Machine-learning estimates, not calculations

wurtzite GaN in P63mc, Se on N's site next to interstitial F by estimated HSE => binding energy (positive if they attract) (between neutral defects) 3.19 eV